Surrogate-model predictions

Formula	Functional	Remark	Interface separation energy [J/m²]
CdZnTe$_2$(100) [zincblende (110)]/RbCaF$_3$(110) interface	ML-estimated r2SCAN+rVV10	-	0.68
cubic CuI(100)/SiC(100) (F$\bar{4}$3m) interface	ML-estimated r2SCAN+rVV10	-	1.63
ThNi$_2$(10$\bar{1}$1)/Ti(0001) interface	ML-estimated r2SCAN+rVV10	-	3.71
Cmcm HfGe2(010) on P63/mmc MoS2(0001)	ML-estimated r2SCAN+rVV10	this method failed a lab check: work of separation	0.89